These calculated values have been blurred a little, so none is exact

approximate HSE06 hybrid DFT run on monoclinic HfO2 (P21/c), complex of a substitutional strontium impurity at the hafnium site and a substitutional scandium impurity at the hafnium site (remark: the host may rearrange around Sc_Hf–Sr_Hf(-1)) finished: trap level Et − Ev (-3/-1) = 1.9 eV
approximate HSE06 hybrid DFT run on rhombohedral perovskite LaAlO3, complex of a lanthanum vacancy and a substitutional silicon impurity at the aluminum site (remark: the host may rearrange around Si_Al–v_La(0)) finished: trap level Et − Ev (-1/0) = 0.11 eV
approximate HSE06 hybrid DFT run on cubic Y2O3 (Ia-3), Zr on Y's site next to interstitial H finished: trap level Et − Ev (0/+2) = 3.11 eV
approximate HSE06 hybrid DFT run on β-Ga2O3 (C2/m), Fe on Ga's site next to N on O's site (remark: the host may rearrange around Fe_Ga–N_O(+4); Fe_Ga–N_O(+4) may not be converged; Fe_Ga–N_O(+2) has rearranged away from the named sites; the host may rearrange around Fe_Ga–N_O(+2)) finished: trap level Et − Ev (+2/+4) = 0.93 eV
approximate HSE06 hybrid DFT run on wurtzite BeO (P63mc), complex of hydrogen at an interstitial site and an oxygen vacancy (remark: the atom fills the vacancy) finished: trap level Et − Ev (-1/+1) = 6.75 eV
approximate HSE06 hybrid DFT run on 4H-SiC, complex of a substitutional titanium impurity at the silicon site and a substitutional magnesium impurity at the silicon site finished: trap level Et − Ev (-1/0) = 0.82 eV
approximate HSE06 hybrid DFT run on wurtzite GaN, complex of a substitutional manganese impurity at the gallium site and a substitutional fluorine impurity at the nitrogen site finished: trap level Et − Ev (-1/+1) = 3.04 eV
approximate HSE06 hybrid DFT run on α-quartz SiO2 (P3221), complex of interstitial oxygen and a substitutional zirconium impurity at the silicon site finished: trap level Et − Ev (-1/0) = 3.95 eV